{"compound": "CaGe4O10", "space_group": "Pmm2", "system": "neutral O vacancy, O-rich", "method": "ML-r2SCAN+U", "formation energy E_f [eV]": 0.6}
{"compound": "Bi₄ZnBeSr₂", "space_group": "I4̄m2", "system": "neutral point defect Va_Zn, Zn-rich chemical potentials", "method": "ML-r2SCAN+rVV10", "formation energy E_f [eV]": 0.4}
{"compound": "GaFe₈Nb₃", "space_group": "P3m1", "system": "neutral point defect Va_Fe, Fe-rich chemical potentials", "method": "ML-DFT-r2SCAN", "formation energy E_f [eV]": 1.7}
{"compound": "niobium pentoxide", "space_group": "Pmmn", "system": "neutral point defect Va_Nb, Nb-rich chemical potentials", "method": "ML-r2SCAN+rVV10", "formation energy E_f [eV]": 13.2}
{"compound": "Pt₃NiTaV", "space_group": "Pmmn", "system": "neutral point defect Va_Ni, Ni-rich chemical potentials", "method": "ML-DFT-r2SCAN", "formation energy E_f [eV]": 1.7}
{"compound": "Cu₄Pt₅Mn", "space_group": "Pmma", "system": "neutral point defect Va_Pt, Pt-rich chemical potentials", "method": "ML-DFT-r2SCAN", "formation energy E_f [eV]": 1.3}
{"compound": "Rb₄H₂BrCl", "space_group": "P2/m", "system": "neutral point defect Va_Br, Br-rich chemical potentials", "method": "ML-r2SCAN+rVV10", "formation energy E_f [eV]": 4.2}
{"compound": "Ga₄CuIr₃", "space_group": "I4/mmm", "system": "neutral point defect Va_Ir, Ir-rich chemical potentials", "method": "ML-DFT-r2SCAN", "formation energy E_f [eV]": 0.1}
{"compound": "ZnMg₃S₄", "space_group": "Pmn2₁", "system": "neutral point defect Va_Zn, Zn-rich chemical potentials", "method": "ML-DFT-r2SCAN", "formation energy E_f [eV]": 5.2}
{"compound": "MgYC₂", "space_group": "Amm2", "system": "neutral point defect Va_C, C-rich chemical potentials", "method": "ML-DFT-r2SCAN", "formation energy E_f [eV]": 1.4}
{"compound": "TaY₃N₄", "space_group": "Pm3̄m", "system": "neutral point defect Va_Y, Y-rich chemical potentials", "method": "ML-DFT-r2SCAN", "formation energy E_f [eV]": 2.6}
{"compound": "YPdTe", "space_group": "P213", "system": "neutral Y vacancy, Y-rich", "method": "ML-DFT-r2SCAN", "formation energy E_f [eV]": 2.6}
{"compound": "WTa₂Hf₁₃C₉P₇", "space_group": "P4/mmm", "system": "neutral point defect Va_P, P-rich chemical potentials", "method": "ML-DFT-r2SCAN", "formation energy E_f [eV]": 1.7}
{"compound": "CaSnAu₂O₆", "space_group": "R3̄", "system": "neutral point defect Va_Sn, Sn-rich chemical potentials", "method": "ML-DFT-r2SCAN", "formation energy E_f [eV]": 9.3}
{"compound": "Ir₁₆TiY₇O₄₈", "space_group": "P31m", "system": "neutral point defect Va_O, O-rich chemical potentials", "method": "ML-DFT-r2SCAN", "formation energy E_f [eV]": 2.1}
{"compound": "CrNi6Al", "space_group": "P4/mmm", "system": "neutral Ni vacancy, Ni-rich", "method": "ML-DFT-r2SCAN", "formation energy E_f [eV]": 1.7}
{"compound": "La3Mg2Au3Al", "space_group": "Amm2", "system": "neutral Au vacancy, Au-rich", "method": "ML-DFT-r2SCAN", "formation energy E_f [eV]": 2.2}
{"compound": "LiThZn2P2N", "space_group": "P1", "system": "neutral P vacancy, P-rich", "method": "ML-DFT-r2SCAN", "formation energy E_f [eV]": 2.9}
{"compound": "In₂PdLa", "space_group": "Cmcm", "system": "neutral point defect Va_La, La-rich chemical potentials", "method": "ML-DFT-r2SCAN", "formation energy E_f [eV]": 2.9}
{"compound": "Al₃Cr₂V₄C₃", "space_group": "C2/c", "system": "neutral point defect Va_V, V-rich chemical potentials", "method": "ML-DFT-r2SCAN", "formation energy E_f [eV]": 3.4}
{"compound": "Ti₈N₅", "space_group": "P4̄m2", "system": "neutral point defect Va_N, N-rich chemical potentials", "method": "ML-DFT-r2SCAN", "formation energy E_f [eV]": 3.5}
{"compound": "YGe₂O₄", "space_group": "I4₁/a", "system": "neutral point defect Va_O, O-rich chemical potentials", "method": "ML-DFT-r2SCAN", "formation energy E_f [eV]": 4.1}
{"compound": "boron phosphide", "space_group": "F4̄3m", "system": "neutral point defect Va_B, B-rich chemical potentials", "method": "ML-DFT-r2SCAN", "formation energy E_f [eV]": 4.4}
{"compound": "Mo₄IrC₅", "space_group": "Amm2", "system": "neutral point defect Va_C, C-rich chemical potentials", "method": "ML-DFT-r2SCAN", "formation energy E_f [eV]": 1.6}